Rough figures, taken from calculations and perturbed at random

Formula; Symmetry; Case; Theory; Remark; Result
α-quartz SiO2; -; one O atom in an interstitial position with the Zr-on-Si substitution as its nearest neighbour; approximate HSE06; -; neutral-state association energy 0.43 eV
tetragonal ZrO2; -; +2 state of interstitial Cu atoms, unpaired electrons: 1; approximate r2SCAN; "r2SCAN's barrier changed by +0.36 eV from the smaller supercell to the larger, so it may not be converged in the cell's size; With this defect the whole of the smaller supercell can distort from the tetragonal structure, and fall in r2SCAN by 0.7 eV; The lowest form's or the saddle's largest moves, in the smaller cell and then in HSE06, add up to over 0.8 Å, so HSE06's value is less sure"; long-range migration barrier (in all three dimensions) 1.86 eV
zinc-blende SiGe; -; P_Ge substitution next to an extra, interstitial oxygen atom, an ordered alloy; approximate HSE06; -; binding energy (positive if they attract) (between neutral defects) 0.19 eV
polar orthorhombic HfO2; -; nitrogen on the oxygen site; approximate HSE06; -; transition level above valence band (+1/0) 2.01 eV
hexagonal GaN; -; complex of Be on the Ga site and In in place of one Ga atom; approximate HSE06; -; binding energy (attraction positive) for Be_Ga(-1) + In_Ga(0) → Be_Ga–In_Ga(-1) -0.17 eV
rock-salt MgO; -; Ga on the Mg sublattice next to the H_i defect; approximate HSE06; -; E_B (neutral) 2.29 eV
diamond-cubic Ge; Fd-3m; complex of the F interstitial and Si at a site normally held by Ge at nearest-neighbour separation; approximate HSE06; -; transition level above valence band (+1/-1) 0.54 eV
sapphire (Al2O3); -; Zr-on-Al substitution and an interstitial H atom side by side; approximate HSE06; -; transition level above valence band (+2/0) 3.69 eV
zinc-blende SiC; -; N_C-V_Si complex; approximate HSE06; -; location of ε(0/-1) above the valence band edge 1.73 eV
silicon; -; As_Si substitution paired with a silicon interstitial; approximate HSE06; -; transition level below conduction band (+3/+1) 1.2 eV
hexagonal La2O3; -; complex of a single La vacancy and a single Ge atom replacing La at nearest-neighbour separation; approximate HSE06; "the host may rearrange around Ge_La–v_La(-4); Ge_La–v_La(-4) may not be converged; Ge_La–v_La can rearrange into a lower defect"; energy lowering upon pairing, Ge_La(-1) + v_La(-3) → Ge_La–v_La(-4) 0.44 eV
bulk hexagonal BN; -; Be_B substitutional defect immediately neighbouring substitutional B on the N site; approximate HSE06; -; pair binding energy (B_N(0) + Be_B(0) → B_N–Be_B(0)) 2.45 eV
rutile SnO2; P42/mnm; F_O-Ga_Sn pair; approximate HSE06; -; binding energy at E_F = the valence band's top -0.19 eV
rhombohedral LaAlO3; -; +2 state of Ni_i; approximate HSE06; "At the highest saddle the closed shell isn't the lowest electronic state; If the spin changes on the way, to 2 unpaired electrons, the barrier in r2SCAN could be as low as 2.36 eV; If the spin changes on the way, to 2 unpaired electrons, the barrier in HSE06 could be as low as 2.08 eV"; migration barrier (along [1 2 -1]) 3.16 eV
InP; F-43m; Ga migration by the interstitial mechanism, zinc-blende, charge +1; approximate r2SCAN; -; migration energy (in all three dimensions) 1.31 eV
GaSb; -; Al(Ga) diffusing via V(Ga), q = -3, zinc-blende; approximate r2SCAN; -; migration barrier (in all three dimensions) 1.65 eV
bixbyite In2O3; Ia-3; Al_In-Hf_In pair; approximate HSE06; -; association energy for Al_In(0) + Hf_In(+1) → Al_In–Hf_In(+1) -0.11 eV
bixbyite Sc2O3; -; Al on Sc's site next to Mg on Sc's site; approximate HSE06; -; binding energy of the -1 complex -0.09 eV
beta-Ga2O3; -; C_O-Fe_Ga complex; approximate HSE06; -; reaction energy gain for C_O(0) + Fe_Ga(0) → C_O–Fe_Ga(0) -0.35 eV
C; Fd-3m; vanadium migration by the interstitial mechanism, diamond-cubic, charge 0, unpaired electrons: 1; approximate HSE06; -; migration barrier in all three dimensions 2.11 eV
fluorite CaF2; -; +5 state of P in interstitial configuration; approximate HSE06; "7 of the search's elastic bands or relaxations gave no result, which could hide a lower path; In r2SCAN a form with the displaced host atom further from the guest, or the host further rearranged, lies up to 0.1 eV below the lowest compact form; In r2SCAN the search met a form with two or more host atoms on other elements' sites, 2.6 eV under the path's top"; diffusion barrier (in all three dimensions) 2.84 eV
wurtzite AlN; -; Ga on Al's site next to a vacancy of Al; approximate HSE06; "Ga_Al–v_Al can rearrange into a lower defect; v_Al can rearrange into a lower defect"; pair binding energy at total charge -2 -0.02 eV
InGaZnO4; P2/m; Mg_Zn-W_In complex, an ordered alloy; approximate HSE06; -; ε(+2/+1) above the valence band maximum 2.57 eV
bulk 2H-WS2; -; C_S substitution; approximate HSE06; -; transition level above valence band (-1/-2) 1.8 eV